At the ML-r²SCAN+rVV10 level, Si$_{26.7}$Sr$_{18.5}$O$_{20.8}$N$_{34}$ glass (remark: a learned potential made the glass) shows a density of 3.7 g/cm³.
According to ML-r2SCAN, a dilute Pt solute in Mo (Im-3m) has a heat of solution from its element of 0.3 eV.
According to ML-r²SCAN with HSE06's shift, La$_{30.8}$Zr$_{7.7}$O$_{61.5}$ glass (remark: a learned potential made the glass; this method failed a lab check) has an estimated Tauc gap of 5.0 eV.
At the ML-r²SCAN+rVV10 level, Na$_{2}$AgCeCl$_{8}$ (P$\bar{1}$, triclinic) shows a hole mass of 7 m_e.
At the ML-HSE06 level, CdGe$_{5}$Mo$_{2}$O$_{12}$ (P312, trigonal) shows an electronic permittivity of 4.1.
According to an ML model of a dielectric-dependent hybrid with spin–orbit coupling, the junction between SrZr$_{0.25}$Ge$_{0.75}$O$_{3}$ and KTaO$_{3}$, coherently strained to (001)-oriented SrTiO$_{3}$ (remark: this method failed a lab check) has a hole barrier from the first layer into the second of 0.2 eV.
At the ML-r2SCAN level, Au7Al2Ga (I4/mmm) shows an energy of formation of -0.2 eV per atom.
According to ML-r²SCAN on a learned potential's paths, Rb migration by the interstitial mechanism in Rb2Cr4O13 (P21/c) (charge: 1, path: the easiest) has a migration barrier of 0.6 eV.